# Machine-learning estimates for known or invented materials (not calculations)

- La2MgH8 in Immm: ML-r²SCAN density of states effective mass of holes 1.1 m_0
- C18H32F4O4 in #2: ML-r2SCAN+rVV10 density of states effective mass of holes 12 m_0
- Na5SnAs3 in Pnma: ML-r2SCAN+rVV10 density of states effective mass of holes 1.8 m_0
- Ba6Co3Br2Cl4O6 in #5: ML-r2SCAN+U density of states effective mass of holes 8 m_0